Estimated by a model fitted to DFT

crystal, method, work of separation [J/m²]
PtSi(100)/LiTl(100) interface, ML-predicted r2SCAN+rVV10, 2.3